Mo(110) on Al-ended V2AlC(0001) (211 MAX structure) by ML-r2SCAN+rVV10 (remark: this method failed a lab check) -> work of separation W_sep 4.54 J m-2
Rb4AuCl3 (Cmmm) by ML-hybrid DFT (HSE06) -> electronic dielectric constant 2.64
amorphous Sb72Ta28 oxynitride with 14% N by ML-DFT (r2SCAN) (remark: a learned potential made the glass) -> E_form -1.87 eV per atom
Ga2AlSb3 (I-4m2), gallium-site niobium (Nb_Ga) by ML-r2SCAN+rVV10 with HSE06 band edges (remark: further charges may be stable) -> acceptor level (0/−) above E_v 0.86 eV
Mn6Ge2CN (P4/mmm), neutral vacancy on the nitrogen sublattice (V_N), N-rich limit by ML-DFT (r2SCAN) -> E_f 1.40 eV
CdSnTeO6 (P321) by ML-hybrid DFT (HSE06) -> estimated band gap E_g 3.16 eV
KCu3Te2 (C2/m), tellurium-site antimony (Sb_Te), at the allowed chemical potentials that minimize its formation energy by ML-r2SCAN with HSE06 band edges (remark: further charges may be stable) -> formation energy (E_F = E_g/2) 0.22 eV
NbAu2 in contact with GaAs (110) by ML-r2SCAN with HSE06 band edges (remark: this method failed a lab check) -> n-type Schottky barrier 0.67 eV
Os in Au at 750 K by ML-DFT (r2SCAN) -> grain-boundary segregation free energy ΔG_seg -0.10 eV
ScIrAl5 (P4/mmm), (100) surface by ML-DFT (r2SCAN) -> surface energy per unit area 1.65 J m-2
monolayer InSe on Ni(100) by ML-r2SCAN+rVV10 -> unrelaxed work of separation W_sep 1.88 J m-2
amorphous Bi0.88N0.12 (ρ = 2.351 g/cm³) by ML-r2SCAN+rVV10 (remark: a learned potential made the glass) -> E_form 0.12 eV per atom
KRbH4F6 (C2/c) by ML-DFT (r2SCAN) -> r2SCAN-calculated ε_inf 1.86
amorphous silicon lanthanum zirconium oxynitride (La/(Si+La+Zr) = 0.28, Zr/(Si+La+Zr) = 0.16, N/(N+O) = 0.36) by ML-r2SCAN+rVV10 (remark: a learned potential made the glass) -> mass density ρ_m 4.44 g/cm^3
Sb (R-3m), dilute La impurity by ML-r2SCAN+rVV10 -> solution energy E_sol (elemental solute reference) -1.26 eV
Cu2AlGaTe4 (I-4) by ML-DFT (r2SCAN) -> r2SCAN-calculated ε_inf 10.1
Ge0.96875Sn0.03125/Si0.96875Sn0.03125 on Si0.75Ge0.25(001) by ML-HSE06 + SOC (remark: this method failed a lab check) -> CBM of Si0.96875Sn0.03125 relative to Ge0.96875Sn0.03125 -0.46 eV
WCoPt2 (I4/mmm), (001) slab by ML-DFT (r2SCAN) -> work function φ 4.77 eV
Sc4Ta2P3Se9 (P4/mmm) by ML-r2SCAN+rVV10 -> modulus of rigidity (G) 42.7 GPa
Ac2At6WSe2 (P1) by ML-r2SCAN+rVV10 (remark: without LO-TO splitting) -> top zone-centre optical mode 209 cm^-1
Au dissolved in Cu at 500 K by ML-DFT (r2SCAN) -> grain-boundary segregation free energy ΔG_seg -0.33 eV
RbVO3 (R-3), rubidium vacancy migration, ion charge: 1, path: the easiest by ML-r2SCAN on a learned potential's paths -> migration barrier E_m 0.59 eV
BaSi7P10 (P1), hydrogen interstitial (H_i) by ML-DD-RSH-CAM (remark: further charges may be stable) -> donor level (+/0) above E_v 1.30 eV
BiP2S6 (P4_2/m), (310) slab, from the bulk band edges by ML-DFT (r2SCAN) -> IP 6.21 eV
IrGe on BAs(110) by ML-DFT (r2SCAN) -> interfacial energy per unit area (γ_int) 1.18 J m-2
Sr6InCr(YO3)6 (R-3) by ML-r2SCAN+U and HSE06 -> electronic dielectric constant 3.62
amorphous Ge0.73Se0.27 by ML-r2SCAN+rVV10 (remark: a learned potential made the glass) -> mass density ρ_m 5.00 g/cm^3
Ba3Ce2Mg4ZnTe6S5 (C2/m) by ML-DFT (r2SCAN) -> r2SCAN-calculated ε_inf 5.74
Fr6Sn12Ge13Si4Sb5 (F-43m) by ML-r2SCAN+rVV10 -> formation energy per atom -0.12 eV per atom
Zn3CdSn4As5P3 (C2), calculated at 300 K by ML-DFT (r2SCAN) -> lattice thermal conductivity κ_l in the absence of isotopic disorder 13.7 W m⁻¹ K⁻¹
Cs2Li2UTe4 (C2/m) by ML-r2SCAN+rVV10 -> average electron effective mass 6.6 m_e
beta-HfB2O5 by ML-DFT (r2SCAN) -> hole mass 4.2 m_e